orthorhombic ZnMn$_{2}$S$_{3}$ (No. 36), migration of the sulfur interstitial, path: the easiest; ML-r2SCAN+rVV10 on a learned potential's paths; migration energy ΔE$_{m}$: 0.55 eV